Estimates, from a fitted model

For each compound: ML-estimated lattice constant a [ångströms]; ML-estimated Debye θ [K]
TbCo4Ge3O12 (space group Im-3), 8.76 542
SmFe0.72Ru0.28AsO0.85F0.15 (space group P4/nmm), 3.985 306
Er3.9AuMg1.1 (space group F-43m), 11.96 186
CaYC4N7 (space group P63mc), 8.42 445
Dy1.2Tb0.8Ti3Si4 (space group P4_12_12), 6.79 468
Lu2Al3Ni (space group P6/mmm), 7.20 340
Ca3Ni2Ge3O12 (space group I4_1/a), 7.64 520
Sr10Mn3P7 (space group P6_3/mcm), 7.66 270
Zr5Al0.5Si2.5 (space group P63/mcm), 7.92 414
SrAg3Si (space group I4/mmm), 6.028 219
RbDyF4 (space group I41/a), 6.62 265
Nd3Mg2B2N3 (space group I4/mmm), 4.163 408
Tb2Mn3Ag9As7 (space group P-6), 9.71 215
CuCo2S3.92Se0.08 (space group Fd-3m), 9.70 361
PdPbF6 (space group R-3), 5.186 224
NdLiGe (space group P-62m), 6.42 322
GaP0.5Sb0.5 (space group F-43m), 5.853 338
Al3Sc0.81Y0.19 (space group Pm-3m), 4.130 555
CaRh6Ge4 (space group P-6m2), 7.16 356
SrInZrP3O12 (space group R-3), 8.80 452
MnCo5Si4 (space group P4/mmm), 4.266 525
TiFeCo0.2425Ni0.0075Sb (space group F-43m), 6.37 395
EuAuSi (space group P6_3/mmc), 4.441 221
Gd3Si4Ir4 (space group I-43m), 8.38 270